{"formula": "SrBS₃", "sg": "No. 221", "xc": "ML-r2SCAN+rVV10", "estimated bandgap energy [eV]": 0.00}
{"formula": "SnSr₂S₃F₂", "sg": "No. 62", "xc": "ML-hybrid DFT (HSE06)", "ε_inf": 4.00}
{"formula": "Mg2CrH8", "sg": "I-42m", "case": "(110) surface, from the bulk band edges", "xc": "ML-DFT (r2SCAN)", "E_vac − E_VBM [eV]": 5.48}
{"formula": "Ge3SiO8", "sg": "P3221", "case": "P on Si's site", "xc": "ML-hybrid DFT (HSE06)", "remark": "further charges may be stable", "charge-state transition level (0/1-) referenced to the VBM [eV]": 5.15}
{"formula": "GaPd₂Ba₆", "sg": "No. 69", "case": "(0 1 0) face", "xc": "ML-DFT (r2SCAN)", "adsorption energy E_ads of O at the r2SCAN level [eV]": -2.41}
{"formula": "PrB12", "sg": "Fm-3m", "xc": "ML-DFT (r2SCAN)", "G-modulus [GPa]": 209}
{"formula": "V₁₄CuTe₂Au₈", "sg": "No. 44", "xc": "ML-r2SCAN+rVV10", "estimated bandgap energy [eV]": 0.00}
{"formula": "Rh₆Zn₂₂MnSr₁₂", "sg": "No. 12", "xc": "ML-DFT (PBEsol)", "bulk resistivity at room temperature [μΩ·cm]": 76}